Ga3Cu5 (Cmmm) by ML-DFT (r2SCAN) -> universal anisotropy index 3.3
tetragonal TiPdAs (I4/mmm, tetragonal) by ML-DFT (r2SCAN) -> universal anisotropy index 0.62
monoclinic Sr2Pd3Bi2 (C2/m, monoclinic) by ML-r²SCAN+rVV10 -> universal anisotropy index 1.51
HfZr2Nb3Mo3 (R3m) by ML-DFT (r2SCAN) -> universal anisotropy index 0.37